Estimates, from a fitted model

For each compound: ML-estimated band gap [eV]; ML-estimated thermal conductivity [W/(m K)]
H2PbC4O4N4 = 4.0 1.6
ZnEuAsSe4 = 1.6 0.9
Cs0.95Rb0.05CeCdS3 = 2.7 1.0
In2MgGeAs4 = 0.9 5.7
NaInS1.58Se0.42 = 2.9 1.4
Sr11Ge10O31 = 3.1 6.8
VKP2S6 (P-31c, no. 163) = 1.6 1.6
CuGa0.51In0.49Se2 = 1.3 3.8